To the reader: each result here is what a machine-learned model estimates the named functional would give, not a calculation or measurement. Some random noise has been added.

In the ML-estimated HSE06 description of a single As3PV defect in silicon (remark: all defects neutral), the total vacancy-dopant binding energy is 7.24 eV.
The ML-estimated HSE06 value of the complex binding energy (sum of the two neutral formation energies minus that of the neutral pair) for the nearest-neighbour pair of the Be-on-Ge substitution and Li occupying one Ge site in germanium is 0.9 eV.
Entry for one S atom in an interstitial position immediately neighbouring substitutional Pd on the Si site in silicon: ML-estimated HSE06 defect-pair binding energy (all species neutral, positive for attraction) = 2.0 eV.
The ML-estimated HSE06 result for the binding energy (cost of moving the two defects far apart, all species neutral) of a defect pair in Ge with substitutional Co on the Ge site next to an extra Hf atom between lattice sites is 2.3 eV.
Going by ML-estimated HSE06, the neutral-pair binding energy for a single W atom replacing Ge and substitutional W on the Si site side by side in SiGe, ordered as zinc blende (the real alloy is random) should be 1.7 eV.
ML-estimated HSE06 puts the pair binding strength (energy by which the neutral pair lies below its separate neutral constituents) for SiGe, ordered as zinc blende (the real alloy is random) containing substitutional Zn on the Ge site and Pt on the Si sublattice as nearest neighbours at 0.7 eV.
Going by ML-estimated HSE06, the binding energy (cost of moving the two defects far apart, all species neutral) for a pair of adjacent defects in SiGe (F-43m) comprising the Na-on-Si substitution and a vacancy left by a missing Si atom should be 2.3 eV.
If you need the neutral complex binding energy for the Hf_Ge substitutional defect immediately neighbouring Ti on the Ge sublattice in Ge, ML-estimated HSE06 gives 1.3 eV.
For the complex formed when an extra Au atom between lattice sites joins a vacancy decorated with four Ge on adjacent substitutional sites in silicon, the trapping energy (energy released when the neutral cluster binds one more neutral interstitial) at the ML-estimated HSE06 level of theory is 4.6 eV.
Note that the ML-estimated HSE06 sequential binding energy (energy with which the preformed neutral cluster holds one further neutral interstitial) for a monovacancy with one Sb substituted in its first shell in Si after capturing the Cr_i defect is 2.2 eV.
The interstitial trapping energy for the Te3V cluster in germanium after capturing an extra Hf atom between lattice sites (remark: all defects neutral), according to ML-estimated HSE06, is about 1.6 eV.
Note on Fe substituting for Si adjacent to substitutional Na on the Ge site in SiGe, ordered as zinc blende (the real alloy is random): binding energy (cost of moving the two defects far apart, all species neutral) with ML-estimated HSE06 is 1.5 eV.
The association energy (energy released on pairing, with all species neutral) that ML-estimated HSE06 assigns to the nearest-neighbour configuration of the Cr interstitial and substitutional Hf on the Ge site in SiGe, ordered as zinc blende (the real alloy is random) is 1.47 eV.
With the ML-estimated HSE06 functional, the pairing energy (isolated neutral defects minus neutral pair, positive if bound) for SiGe (F-43m) in which a vacant Ge site has captured an extra Mn atom between lattice sites works out to about 3.0 eV.
Estimated neutral-pair binding energy (positive when the pair is more stable than its separate neutral parts) for a single As atom replacing Si directly beside one Pd atom in place of a host Ge atom in SiGe (F-43m) (ML-estimated HSE06): 1.7 eV.
The short answer is that the ML-estimated HSE06 pair binding energy for SiGe with an empty Ge lattice site sitting right next to Na at a site normally held by Ge (remark: all defects neutral) is 2.8 eV.
